* Pt(111) on Sn-ended Zr2SnC(0001) (211 MAX structure): ML-r2SCAN+rVV10 (remark: this method failed a lab check) work of separation 3.8 J m-2
* BiNi on top of ZrO₂: ML-r²SCAN (remark: a learned potential made the glass; this method failed a lab check) effective workfunction Φ_eff 4.4 eV